Estimates, from a fitted model

ML-estimated band-gap energy [eV]:
Cs2PdBr4 [P4/mmm]: 1.93
Mn2Nd2O3Te2: 1.41
Zn3Fe2Cu3Cl2O8: 1.91
RbMg4Ga5S12: 3.40
NbHg2N3: 1.81
CdCu1.6Ag0.4SnTe4: 0.70
KNb2.94Ta0.06Te2O12: 3.52
Ti0.98Ge0.02O2: 3.22
CuBiSBr2: 1.13
K2PdN2: 1.14
CsSb2CuSe4: 1.11
SnTe0.9Se0.1: 0.22
Mo0.92Cr0.08O2: 1.06
C0.75Ge0.25: 3.32
ScNb0.94Ta0.06Pb2O6: 3.31
K2PdC1.85N0.15: 2.48
Tl2Eu3Te4: 1.24
LiTa3(SO6)2: 4.12
Na3Cd(BO2)5: 3.31
Au2C(NCl)2: 2.84
Ga4Sn0.2Ge0.8Se7: 2.34
SrSb2V2O11: 2.28
As2Mg3O8: 5.59
Ba4Sb3O8Cl: 3.20
K1.75Rb0.25AuAsS4 [P2_1/m]: 2.11
Dy4GaInS9: 2.59
PrTmS3: 2.24
Na2HgGe2S6 [Cc]: 2.68
RbAgSnSe3: 1.59
Eu0.2Sm0.8V2BiO8: 2.65
Cs3CI6: 2.55
K1.6Cs0.4ZnS2: 3.86